Machine-learning estimates, not calculations

With ML-r²SCAN+rVV10, we obtain for the YB2(10-11)/Zr3AlN(010) interface a W_sep of 2.9 J/m². Calculations on the Cu2WS4(001)/rhombohedral LaAlO3(01-12) interface with ML-r²SCAN+rVV10 yield a W_sep of 0.4 J/m². With ML-r²SCAN+rVV10, we obtain for the ZrPtGe(001)/Mo2N(100) interface a W_sep of 3.3 J/m². With ML-r²SCAN+rVV10, we obtain for the RuAl(111)/cubic CuI(111)B interface (remark: this method failed a lab check: work of separation) a W_sep of 2.1 J/m². With ML-r²SCAN+rVV10, we obtain for the TaMoN(001)/VB(111) interface a W_sep of 2.4 J/m². With ML-r²SCAN+rVV10, we obtain for the Zr3Al3C5(0001)/V2AlC(10-10) interface a W_sep of 1.8 J/m². Calculations on the Zr2Se(100)/tetragonal ZrO2(100) interface with ML-r²SCAN+rVV10 (remark: this method failed a lab check: work of separation) yield a W_sep of 1.4 J/m². Calculations on an Ag(001) coating on scheelite-type PbWO4(101) with ML-r²SCAN+rVV10 (remark: this method failed a lab check: a work of adhesion's change between two substrates) yield a W_sep of 0.6 J/m². With ML-r²SCAN+rVV10, we obtain for the TaRu(101)/TaAs2(20-1) interface a W_sep of 3.3 J/m². Calculations on a Tl(0001) coating on rhenium trioxide-type ReO3(110) with ML-r²SCAN+rVV10 (remark: this method has passed no lab check, and failed one on pairs that react) yield a W_sep of 0.7 J/m². Calculations on the TiIr3(110)/NbPd3(101) interface with ML-r²SCAN+rVV10 yield a W_sep of 5.7 J/m². Calculations on the Ta2C(0001)/TiC(100) interface with ML-r²SCAN+rVV10 yield a W_sep of 4.4 J/m². With ML-r²SCAN+rVV10, we obtain for the ZnAl2O4(111)/K2Te(111) interface a W_sep of 1.7 J/m². Calculations on the Cu2SnTe3(121)/TaRu(101) interface with ML-r²SCAN+rVV10 yield a W_sep of 2.5 J/m². Calculations on the cubic GaN(110)/SrTiO3(110) interface with ML-r²SCAN+rVV10 yield a W_sep of 1.6 J/m². Calculations on the Ti3SiC2(10-12)/Cd(10-10) interface with ML-r²SCAN+rVV10 yield a W_sep of 1.9 J/m².